At the ML-r²SCAN level, LiInS2 [Pna21] shows a highest long-wavelength LO phonon frequency ωLO of 413 cm^-1.
At the ML-r²SCAN level, Ag6SF5 [C2/m] shows a smallest intraband plasma frequency of 0.92 eV.
At the ML-r²SCAN+rVV10 level, Si16H18N4Na2O12V2 [P-1] shows a θD of 396 K.
According to ML-r²SCAN, Ca2TiIn3 [Cm] has an optical reflectivity R at 633 nm of 56.0 %.
At the ML-r²SCAN level, BaAg2Ir2 [I4/mmm] shows a solar energy absorption of an opaque layer of 48.6 %.
At the ML-r²SCAN level, Y3Rh8Au8 [P4/mmm] shows a root-mean-square Fermi velocity of 3.26 ×10⁵ m/s.
At the ML-r²SCAN shifted to the HSE06 gap level, TlSbO3 [R3m] shows a direct contribution to the absorption coefficient at 589 nm of 0.0 per μm.
At the ML-r²SCAN level, Sr4YScW2O12 [P1] shows an average elastic wave velocity vm of 3.65 km s⁻¹.
At the ML-r²SCAN level, Hf13TlZn3N5 [Pm] shows a universal anisotropic index of 0.177.
According to ML-r²SCAN, of the electrons alone, at long wavelengths, KSrP [P63/mmc] has a linear birefringence of 0.119.
At the ML-r²SCAN level, Sr2GaSi2PS4 [P-4m2] shows a speed of sound (longitudinal) of 5.27 km s⁻¹.
At the ML-r²SCAN level, SrCa5 [P-62m] shows a DOS at EF of 1.06 per eV per atom.
At the ML-r²SCAN level, In2I3 [C2/m] shows a polaron binding energy for holes of 41 meV.
According to ML-r²SCAN, Zn7Ga4Al [P-3m1] has a DOS at the Fermi level of 0.290 per eV per atom.
According to ML-HSE06, LiIn5Cl6 [C2/m] has a predicted lowest direct bandgap of 1.41 eV.
At the ML-r²SCAN level, the (100) surface of GdPS3 [Pna21] shows a scalar surface stress ½ Tr f (positive if tensile) of 0.58 N/m.